Surrogate-model predictions

monoclinic HfO$_{2}$ (P2$_{1}$/c, No. 14), $\mathrm{O_{i}}$-$\mathrm{Mg_{Hf}}$ pair; surrogate hybrid DFT (HSE06); E$_{bind}$ for ($\mathrm{Mg_{Hf}}$–$\mathrm{O_{i}}$)′′′′ from $\mathrm{Mg_{Hf}}$′′ + $\mathrm{O_{i}}$′′ (positive if bound) -0.52 eV